Estimates, from a fitted model

Table. ML-estimated formation enthalpy [eV/atom].
Ba3As2 -1.2
TlCl<sub>3</sub> (thallium(III) chloride) -0.8
MgSeO4 -1.7
Mg<sub>3</sub>Si -0.14
Si2Au -0.03
Dy<sub>5</sub>As<sub>3</sub> -1.4
BaF6 -1.8
InTeP3 -0.23
CaCo2S4O15 -1.8
Si<sub>3</sub>S<sub>5</sub> -0.78
YIrO<sub>3</sub> -2.4
Li<sub>6</sub>MgBiBr<sub>11</sub> -1.5
EuSn<sub>4</sub> [Cmcm] -0.45
CeMg<sub>2</sub> -0.12
HfH<sub>2</sub>S<sub>3</sub> -0.9
Sn<sub>2</sub>Yb [I4<sub>1</sub>/amd] -0.60
Zn(SbS2)2 -0.46
Cs8Cl6O7 -1.4
Dy<sub>2</sub>Zn<sub>2</sub>SiO<sub>7</sub> -3.1
TaI<sub>5</sub> (tantalum pentaiodide) -0.47
Nb<sub>2</sub>Se<sub>5</sub> -0.8
In<sub>1.6</sub>Al<sub>0.4</sub>S<sub>3</sub> -0.9
K<sub>2</sub>TiSe<sub>3</sub> -1.4
Zr<sub>0.75</sub>Ni<sub>0.25</sub>P<sub>2.92</sub> -0.73